Machine-learning estimates, not calculations

Within surrogate r2SCAN+rVV10, Al3Sc(111) on SiO2(110) (rutile structure) (remark: this method failed a lab check: a work of adhesion's change between two substrates) is found to have a work of separation of 1.25 J/m².